Estimated by a model fitted to DFT

## CdTe (cadmium telluride), Na atom occupying a Cd lattice site adjacent to a Fe atom occupying a Cd lattice site
ML-predicted DFT-HSE06 results
binding energy (positive if they attract) (Fe_Cd(0) + Na_Cd(-1) → Fe_Cd–Na_Cd(-1)): 0.07 eV

## polar orthorhombic hafnia (Pca21), Cr_i diffusion, doubly positive
ML-estimated DFT-HSE06 results
migration barrier: 2.74 eV

## rhombohedral perovskite LAO, Mo atom occupying a La lattice site adjacent to a Ca atom occupying a La lattice site
ML-DFT-HSE06 results
binding energy (positive if they attract) (Ca_La(-1) + Mo_La(0) → Ca_La–Mo_La(-1)): 0.05 eV

## GaN (gallium(III) nitride), interstitial Cr adjacent to a Be atom occupying a Ga lattice site
ML-predicted DFT-HSE06 results
binding energy (positive if they attract) (between neutral defects): 3.8 eV

## CuAu-I ordered In0.5Ga0.5As, Zn atom occupying a Ga lattice site adjacent to a Cd atom occupying an In lattice site, ordered mixed crystal
ML-estimated DFT-HSE06 results
binding energy (positive if they attract) (Cd_In(-1) + Zn_Ga(-1) + h⁺ → Cd_In–Zn_Ga(-1)): -0.08 eV

## monoclinic zirconium dioxide, W atom occupying a Zr lattice site adjacent to a F atom occupying an O lattice site
surrogate DFT-HSE06 results
binding energy (positive if they attract) (F_O(+1) + W_Zr(+2) → F_O–W_Zr(+3)): -0.38 eV

## cubic indium(III) oxide, S atom occupying an O lattice site adjacent to a C atom occupying an O lattice site
estimated DFT-HSE06 results
binding energy (positive if they attract) (C_O(+4) + S_O(+2) → C_O–S_O(+6)): -0.34 eV

## zircon-type ZrSiO4, La atom occupying a Zr lattice site adjacent to a F atom occupying an O lattice site
ML-predicted DFT-HSE06 results
remark: shallow levels aren't counted
transition level below conduction band (+1/0): 6.23 eV

## wurtzite beryllia (P63mc), I atom occupying an O lattice site adjacent to a C atom occupying an O lattice site
ML-estimated DFT-HSE06 results
binding energy (positive if they attract) (C_O(+3) + I_O(+1) → C_O–I_O(+4)): -0.51 eV

## alpha-quartz SiO2 (P3221), C on O's site next to interstitial Fe
ML-predicted DFT-HSE06 results
remark: shallow levels aren't counted
transition level above valence band (-1/-2): 6.93 eV

## θ-aluminum oxide, Ta atom occupying an Al lattice site adjacent to a Ta atom occupying an Al lattice site
ML-predicted DFT-HSE06 results
binding energy (positive if they attract) (between neutral defects): 1.22 eV

## GaAs (gallium(III) arsenide), Ga on the As site adjacent to a Br atom occupying an As lattice site
surrogate DFT-HSE06 results
remark: shallow levels aren't counted
transition level above valence band (+2/+1): 0.01 eV